Properties predicted by machine learning for known or invented materials (not simulated directly):

When Sc5RhIr4 (P4/mmm, no. 123) is calculated with ML-r²SCAN, the plasma frequency is 3.77 eV.
We ran ML-r²SCAN on NbVMoFe (F-43m, no. 216) and found that its plasma frequency is 4.54 eV.